formula	functional	remark	εs
amorphous hafnium yttrium niobium oxide (Y/(Hf+Y+Nb) = 0.33, Nb/(Hf+Y+Nb) = 0.04)	ML-r2SCAN	a learned potential made the glass	19.8
a-Ba-Ti-S (31 at.% Ti and 24 at.% S, balance Ba)	ML-r2SCAN	a learned potential made the glass	15.6
amorphous lanthanum sodium oxide (La0.77Na0.23O1.27)	ML-r2SCAN	a learned potential made the glass	22.8
amorphous Sb45P9Se46	ML-r2SCAN	a learned potential made the glass	29.6